Machine-learning estimates, not calculations

| compound | space group | system | method | remark | result |
|---|---|---|---|---|---|
| zircon-type ZrSiO4 | - | Sn diffusing interstitially, 2+ charge state | ML-estimated r²SCAN | - | migration barrier 0.77 eV |
| zinc-blende GaAs | F-43m | Ba on Ga's site next to Sr on Ga's site | estimated HSE06 | shallow levels aren't counted | acceptor ionization energy (-1/0) 0.54 eV |
| zinc-blende Si0.5Ge0.5 | F-43m | V_Ge–Fe_i center, ordered alloy phase | ML-estimated HSE06 | shallow levels aren't counted | (-2/-1) level relative to the valence band maximum 0.7 eV |
| monoclinic hafnium oxide | - | Lu_Hf–Na_i center | ML-estimated HSE06 | shallow levels aren't counted | (-2/-1) level relative to the valence band maximum 5.67 eV |
| silicon (Si) | - | Co_i–Na_i center | estimated HSE06 | shallow levels aren't counted | (+1/+2) level relative to the valence band maximum 0.71 eV |
| zinc selenide (ZnSe) | - | V_Se–Na_i center | ML-predicted HSE06 | - | binding energy of the complex ((V_Se-Na_i) (q = -1) from V_Se (q = -2) + Na_i (q = +1), energy cost of separating the pair) 1.31 eV |
| HfZrO4 | Pc | Ba on Hf's site next to La on Hf's site, an ordered alloy | surrogate HSE06 | - | binding energy of the complex (neutral pair from neutral constituents, energy cost of separating the pair) 0.33 eV |
| gallium nitride (GaN) | - | H diffusing interstitially, 1- charge state | surrogate r²SCAN | - | migration barrier 1.67 eV |
| rutile tin dioxide | P42/mnm | V_Sn–Cl_i center | ML-HSE06 | - | binding energy of the complex ((V_Sn-Cl_i) (q = 0) from V_Sn (q = -1) + Cl_i (q = +1), energy cost of separating the pair) 2.9 eV |
| 4H-silicon carbide | - | Be_Si–N_Si center | surrogate HSE06 | - | binding energy of the complex ((Be_Si-N_Si) (q = -2) from Be_Si (q = -2) + N_Si (q = 0), energy cost of separating the pair) 0.43 eV |
| CuAu-type In0.5Ga0.5As | - | Lu_In–W_Ga center, ordered alloy phase | estimated HSE06 | shallow levels aren't counted | (+1/+2) level relative to the valence band maximum 0.21 eV |
| zinc-blende ZnS | - | Nb diffusing interstitially, 1+ charge state | ML-predicted r²SCAN | - | migration barrier 1.09 eV |
| HfSiO4 | I41/amd | Sc on Hf's site next to Ta on Hf's site | estimated HSE06 | - | binding energy of the complex (neutral pair from neutral constituents, energy cost of separating the pair) 4.71 eV |
| theta-Al2O3 | C2/m | Be on Al's site next to a vacancy of O | surrogate HSE06 | - | binding energy of the complex ((Be_Al-V_O) (q = +1) from Be_Al (q = -1) + V_O (q = +2), energy cost of separating the pair) 2.26 eV |
| hexagonal lanthanum oxide | - | migration of the As_O–V_O pair, 1- charge state | ML-estimated HSE06 | - | migration barrier 2.96 eV |
| alpha-quartz silica | P3221 | F_O–K_i center | ML-estimated HSE06 | - | binding energy of the complex (EF = Ev + Eg/2, energy cost of separating the pair) -0.8 eV |